| formula | space group | method | result |
|---|---|---|---|
| RbInSiO4 | R-3 | ML-hybrid DFT (HSE06) | estimated lowest direct bandgap including spin-orbit interaction 4.72 eV |
| NiRh<sub>2</sub>La<sub>2</sub> | Immm, orthorhombic | ML-DFT (r2SCAN) | optical dielectric constant (real part, 633 nm) 3.1 |
| Mg2Rh3Zn4 | Pm-3 | ML-DFT (r2SCAN) | imaginary part of the interband dielectric function at 1 eV 31.9 |
| Pd<sub>11</sub>Sc<sub>2</sub>Mg<sub>3</sub>La<sub>7</sub>Ba<sub>14</sub> | I4mm, tetragonal | ML-DFT (r2SCAN) | elastic constant C<sub>12</sub> 18 GPa |
| Ca24Ge3TeO32 | Pm-3m | ML-PBE0 | volume per atom 14.0 Å³/atom |
| NaLiPbI4 | Imma | ML-r²SCAN+rVV10 shifted to the HSE06 gap | n(589 nm) 2.22 |
| PdRuMo | R-3m, rhombohedral | ML-DFT (PBEsol) | E-modulus 269 GPa |
| Cr<sub>3</sub>NdFr<sub>3</sub>O<sub>12</sub> | C2/c, monoclinic | ML-r²SCAN shifted to the HSE06 gap | n(589 nm) 1.98 |
| Ba2Sr4La2Sn3Bi10 | P-3m1 | ML-r²SCAN+rVV10 | elastic constant C<sub>11</sub> 64 GPa |
| Ce<sub>2</sub>NHBr<sub>2</sub> | Ibam, orthorhombic | ML-r²SCAN shifted to the HSE06 gap | Abbe value 24.9 |
| BaLa<sub>2</sub>Ca | P4mm, tetragonal | ML-DFT (r2SCAN) | average interband contribution to Im(ε) in the 800–2500 nm range 42.1 |
| Sn<sub>2</sub>Pd<sub>3</sub>Rh | Ibam, orthorhombic | ML-DFT (r2SCAN) | imaginary part of the interband dielectric function at 3 eV 11.5 |